Neural-network predictions

With ML-r2SCAN, we obtain for CaMg7Zn8Se16 [I-4] a bulk modulus of 54 GPa.

Calculations on Hf6Zn2Cu [I4/mmm] with ML-r2SCAN yield a bulk modulus of 121 GPa.